A machine-learned model estimated all of the following values to approximate the stated functional; they are not calculations or measurements. Some random noise has been added.

The surrogate r2SCAN value of the relaxed separation energy per unit area for a layer of Al(001) on a substrate of Mo2C(110) (ζ-Fe2N structure) with 8.4 atoms/nm² of Al sandwiched between them (remark: not checked against measurements) is 2.0 J/m2.
When CuAu(101) deposited over 8.1 atoms/nm² of O on Si-ended X1 oxyorthosilicate-type La2SiO5(010) (remark: not checked against measurements) is treated with surrogate r2SCAN, the work of separation (relaxed separated slabs minus the joined interface, per unit area, with the impurity on its preferred side) is 0.94 J/m².
According to surrogate r2SCAN+rVV10, the work of separation after relaxation for the Ag(001)-on-Ti-ended Ti5Si3(0001) (Mn5Si3 structure) interface carrying H at an areal density of 8.4 nm^-2 (remark: this method has passed no lab check, and failed one on pairs that react) equals 1.85 J/m².
Here the relaxed film-substrate work of separation for a film of Tl(0001) on Pd2Si(0001) (Fe2P structure) with N impurities at 9.0e14 cm⁻² at the interface (remark: not checked against measurements) is given by surrogate r2SCAN as about 0.7 J/m².
The relaxed work of separation obtained with surrogate r2SCAN for Ce(001)/C40-type TaSi2(10-11) with Al at a coverage of 1.30 ML between film and substrate (remark: not checked against measurements) is 2.6 J/m2.
For the Cu(111)/corundum-type Al2O3(0001) stack with 1/2 ML of H between the layers (remark: not checked against measurements), the surrogate r2SCAN relaxed separation work (lower of the values for leaving the impurity on the film or on the substrate) is about 0.4 J/m².
The surrogate r2SCAN+rVV10 functional places the work of separation after relaxation for Au(001)/Y2SiO5(-111) (X2 oxyorthosilicate structure) with N impurities at 2.6e14 cm⁻² between film and substrate (remark: this method failed a lab check: a work of adhesion's change between two substrates) at about 0.6 J/m2.
In this work, the relaxed work of separation (cost per unit area of detaching the film, with the impurity on the more favourable face) for LaB6(111) (calcium hexaboride structure) covered first with H at a dose of 9.4e14 cm^-2 and then with K(110) (remark: this method has passed no lab check, and failed one on pairs that react) at the surrogate r2SCAN+rVV10 level is 1.0 J/m2.
Going by surrogate r2SCAN+rVV10, the relaxed work of separation for Pt(001) bonded to PtCoO2(01-12) (delafossite structure) with a sheet density of 5.8e14 C atoms per cm² in between (remark: this method has passed no lab check, and failed one on pairs that react) should be about 2.1 J/m².
The entry for the Bi(0001)/ruthenium diboride-type RuB2(110) stack with a sheet density of 1.3e15 Cl atoms per cm² between the layers (remark: not checked against measurements) records the surrogate r2SCAN relaxed separation work (lower of the values for leaving the impurity on the film or on the substrate) as 0.8 J/m².
Here the impurity-modified work of separation for the Ir(111)/PtCoO2(01-12) (delafossite structure) stack with F impurities at 4.3e14 cm⁻² between the layers (remark: this method has passed no lab check, and failed one on pairs that react) is given by surrogate r2SCAN+rVV10 as 1.5 J/m2.
With the surrogate r2SCAN+rVV10 functional, the work of separation (relaxed, with the impurity staying on whichever surface gives the lower energy) for the Ag(111)/TiN(110) (rock salt structure) boundary decorated with a sheet density of 3.3e14 O atoms per cm² (remark: this method has passed no lab check, and failed one on pairs that react) works out to 1.0 J/m².
Surrogate r2SCAN+rVV10 work of separation for a layer of W(110) on a substrate of andalusite-type Al2SiO5(001) with F at 3.3 atoms per nm² sandwiched between them (remark: this method failed a lab check: a work of adhesion's change between two substrates): 1.7 J/m².
Result for an overlayer of Rh(001) on rhombohedral trifluoride-type AlF3(10-10) with 12.5 atoms/nm² of Cl at the buried interface (remark: this method failed a lab check: a work of adhesion's change between two substrates), surrogate r2SCAN+rVV10 level, relaxed adhesion energy (work per area to split the interface, minimized over which surface keeps the impurity): 0.5 J/m2.
